| compound | space group | case | theory | result |
|---|---|---|---|---|
| Sc<sub>5</sub>AsTe<sub>5</sub> (110) | C2/m | - | ML-RPBE | adsorption energy of OH by RPBE -1.08 eV |
| Na<sub>2</sub>ZnIn<sub>3</sub> (023) | Cm | - | ML-r²SCAN | adsorption energy of H by r2SCAN -0.03 eV |
| TlFeO(CO3) | P63 | (11-21) surface | ML-RPBE | adsorption energy of H by RPBE -0.54 eV |
| Hf3ZrN4 | R-3m | (01-18) surface | ML-BEEF-vdW, on RPBE's structures | adsorption energy of N by BEEF-vdW 0.09 eV |
| Lu<sub>3</sub>Sc<sub>4</sub>P<sub>3</sub>Se<sub>4</sub> (10-12) | P-3m1 | - | ML-RPBE | adsorption energy of N by RPBE 0.03 eV |
| In<sub>31</sub>Bi<sub>29</sub>O (001) | Cm | - | ML-RPBE | adsorption energy of OH by RPBE 0.05 eV |
| Cd<sub>3</sub>BeTe<sub>4</sub> (102) | I-42m | - | an ML model of the study of adsorption in HSE06 (starting from r2SCAN+rVV10's structures) | adsorption energy of S by HSE06 0.50 eV |
| Mn7Rh2O10 | P-1 | (2-21) surface | ML-r²SCAN | adsorption energy of NH3 by r2SCAN -1.29 eV |